Estimates from a network trained on simulations for materials that may not exist

| formula | theory | remark | result |
|---|---|---|---|
| Si0.21875Ge0.78125/Si0.15625Ge0.84375 on Hg0.6875Zn0.3125Se(001) | ML-HSE06+SOC | this method failed a lab check | VBO (Si0.21875Ge0.78125 relative to Si0.15625Ge0.84375) -0.03 eV |
| junction between GaAs0.6875Sb0.3125 and In0.1875Al0.0625Ga0.75As on GaAs(001) | ML-HSE06+SOC | this method failed a lab check | VBO (GaAs0.6875Sb0.3125 relative to In0.1875Al0.0625Ga0.75As) 0.43 eV |
| junction between In0.125Al0.875N and Mg0.25Zn0.75O on GaN(0001) | ML-HSE06+SOC | this method failed a lab check | VBO (In0.125Al0.875N relative to Mg0.25Zn0.75O) -0.32 eV |
| junction between Ge0.96875Sn0.03125 and Ge0.875Sn0.125 on AlP0.875Sb0.125(110) | ML-HSE06+SOC | this method failed a lab check | VBO (Ge0.96875Sn0.03125 relative to Ge0.875Sn0.125) -0.20 eV |